## HgHf₂O₅ (P1̄, triclinic), (11̄1) surface plane
ML-DFT (r2SCAN) results
ionisation energy: 6.84 eV

## monolayer PtS₂/IrTe₂ interface
ML-r2SCAN+rVV10 results
unrelaxed work of separation W_sep: 0.33 J/m²

## junction between β-(Al₀.₃₇₅Ga₀.₆₂₅)₂O₃ and β-AlIn₀.₅Ga₀.₅O₃ on a (010) β-Ga₂O₃ substrate
an ML model of a dielectric-dependent hybrid + spin-orbit coupling results
remark: this method failed a lab check
conduction band offset Ec(β-AlIn₀.₅Ga₀.₅O₃) − Ec(β-Al₀.₇₅Ga₁.₂₅O₃): -0.74 eV

## Na3Mg2AgGe2S8 (Cc), (010) surface
ML-r2SCAN+rVV10 results
surface energy γ: 0.55 J/m²

## amorphous SiO₂/HfO₂ with a mixed-oxide dipole layer (75% Th, 25% Gd)
ML-DFT (r2SCAN) results
remark: a learned potential made the glass; this method failed a lab check; the HfO2 is largely crystalline
threshold voltage shift: -0.398 V

## crystalline TiMgC₂ on an a-Al₂O₃ substrate
ML-DFT (r2SCAN) results
remark: a learned potential made the glass; this method failed a lab check
effective workfunction Φ_eff: 3.54 eV

## Sc₄Cu₇Zn (P3̄m1, trigonal), (0001) surface plane
ML-DFT (r2SCAN) results
surface energy γ: 1.53 J/m²

## NaNbSb₂O₆ (Pa3̄, cubic), (100) surface plane, from the bulk band edges
ML-hybrid DFT (HSE06) results
ionisation energy: 6.60 eV

## TbTh₂Al₁₆FePt₂ (P4̄, tetragonal)
ML-r2SCAN+rVV10 results
incompressibility: 104 GPa

## Fm3̄m Au(110)/Fm3̄m PrN(100) interface, fit 2
ML-r2SCAN+rVV10 results
remark: this method failed a lab check
work of separation: 1.72 J/m²

## K₄ZrTe₄ (C2/m, monoclinic), T/K = 300
ML-r2SCAN+rVV10 results
κL (isotopically pure): 0.39 W/m-K

## ScSi₂In (Fm3̄m, cubic), (210) surface plane
ML-DFT (r2SCAN) results
vacuum work function: 4.04 eV